Estimates, from a fitted model

For each compound: ML-estimated thermal conductivity [W m⁻¹ K⁻¹]; ML-estimated mean atomic volume [Å³ per atom]; ML-estimated formation enthalpy [eV atom⁻¹]; ML-estimated Young's modulus [gigapascals]
I4/mmm ScV2In4 11.6, 19.51, -0.21, 136
KInO2 5.9, 14.34, -1.87, 136
BaGa2GeTe6 (No. 146) 0.62, 33.2, -0.67, 36.0
Sr2Mg3F10 3.28, 13.23, -4.01, 89
Re3S4Cl 2.32, 21.0, -0.65, 46.8
SrMn2SnO6 2.52, 11.91, -2.27, 165
NaScP1.25V0.75O7 2.79, 12.36, -2.85, 114
Ca3.32Tm0.68Bi3 (No. 220) 1.01, 31.3, -0.99, 59